# Machine-learning estimates for real and hypothetical materials (not simulated directly)

ML-r2SCAN shifted to the HSE06 gap gives orthorhombic KLiTiF6 [Pbcm] a direct absorption at 589 nm of 0 per μm.

ML-r2SCAN+U predicts that SrCd2F6 [P-31m] has a vibrational free energy (50 K) of 38 meV/atom.

ML-DFT-r2SCAN gives monoclinic K2Ca3Si3O10 [C2/c] a volume of 13 Å³/atom.

ML-DFT-r2SCAN predicts that orthorhombic La2GaSbO7 [Imma] has a birefringence of 0.03.

ML-DFT-r2SCAN gives orthorhombic MgAl2ZnCu2Se6 [C2221] a gap slope with pressure of 82 meV/GPa.

ML-r2SCAN+SOC gives monoclinic AgHg2F3 [C2/m] a valence spin splitting of 0.0 meV.

ML-r2SCAN+rVV10 gives monoclinic Rb3InS3 [C2/m] (at 300 K) a median lifetime (heat carriers) of 6 ps.

ML-DFT-r2SCAN gives triclinic Ca4GaAsPb4Se7S [P-1] a hole polaron binding of 30 meV.